Estimates, from a fitted model

For each compound: ML-estimated band gap [eV]; ML-estimated isotropic shear modulus [GPa]; ML-estimated enthalpy of formation [eV/atom]; ML-estimated Debye temperature Θ_D [K]; ML-estimated thermal conductivity [W/m·K]
BaHoZn3Ga0.8Al0.2O7, 3.69, 49.4, -2.54, 380, 3.19
Sr3B(NO4)3, 4.56, 20.7, -1.72, 350, 1.24
tetragonal CoHF (P4/nmm, no. 129), 2.95, 38.7, -1.22, 450, 8.6
Ba3Sn0.8Bi2.2Se8, 0.77, 20.1, -1.19, 190, 0.417
SrAl1.8Sc0.2Si2O8 (C2/c), 7.01, 46.3, -3.41, 550, 2.56
Li0.94Cu0.06BeN, 2.81, 77, -0.96, 890, 9.6
Pb0.98Sn0.02S, 0.39, 29.6, -0.50, 190, 1.88
Sr0.99Ba0.01In2O4, 3.74, 68, -2.32, 430, 3.66
NaIn(PS3)2, 2.61, 13.0, -0.65, 220, 1.36
CdZnGe2As3.85Sb0.15, 0.80, 33.8, -0.16, 280, 4.12
Gd0.5Bi0.5NbO4, 3.65, 52, -2.80, 360, 1.52
SmBe3N3, 2.53, 125, -1.36, 720, 7.1
Sm2C3S6, 2.47, 20.9, -0.97, 260, 1.52
CsB0.8Al0.2S3, 3.05, 7.8, -0.94, 180, 0.85
GaAlCdS4, 3.70, 23.1, -1.05, 290, 1.94
Rb2SnI2Cl2, 2.24, 6.7, -1.46, 130, 0.415
BaY0.4Ga1.6SiSe6, 2.65, 19.6, -1.22, 220, 0.55
MnC2S2N1.5O0.5, 3.88, 11.4, -0.21, 250, 2.96
Li0.8Cs0.2NbY0.0076O3, 3.64, 54, -2.77, 470, 2.05
Na4In4Si2TeSe14, 2.32, 10.3, -0.77, 170, 0.66
PtS0.6O0.4, 1.01, 36.9, -0.37, 230, 11.4
hexagonal Pb0.68Mn0.32O (P6_3mc, no. 186), 2.06, 21.4, -1.40, 200, 1.77
Ba0.4Sr0.6LaAlS4, 3.39, 27.4, -2.12, 280, 0.96
ZnLaCuS3, 2.24, 33.9, -1.43, 300, 1.01